Si22.8Al8.7Li6.5O62 glass; ML-r2SCAN+rVV10 (remark: a learned potential made the glass); formation energy relative to the pure elements: -2.97 eV/atom
germanium-silicon-tellurium glass (27 at.% Ge, 8 at.% Si and 65 at.% Te); ML-r2SCAN+rVV10 (remark: a learned potential made the glass); formation energy relative to the pure elements: 0.05 eV/atom
amorphous Te57Fe43 oxide; ML-r2SCAN+rVV10 (remark: a learned potential made the glass); formation energy relative to the pure elements: -1.46 eV/atom
Sn14.8W7.6Si5Al4.1O68.5 glass; ML-r2SCAN+rVV10 (remark: a learned potential made the glass); formation energy relative to the pure elements: -2.18 eV/atom
hafnium-lead-selenium glass (35 at.% Hf, 30 at.% Pb and 35 at.% Se); ML-r2SCAN+rVV10 (remark: a learned potential made the glass); formation energy relative to the pure elements: -0.69 eV/atom
amorphous Ta87Al6Ga7 oxide; ML-r2SCAN+rVV10 (remark: a learned potential made the glass); formation energy relative to the pure elements: -2.98 eV/atom
amorphous Ga55N32Si13 oxide; ML-r2SCAN+rVV10 (remark: a learned potential made the glass); formation energy relative to the pure elements: -1.94 eV/atom
Si13.9Ti6.8Nb5.2W4.9O69.2 glass; ML-r2SCAN+rVV10 (remark: a learned potential made the glass); formation energy relative to the pure elements: -2.83 eV/atom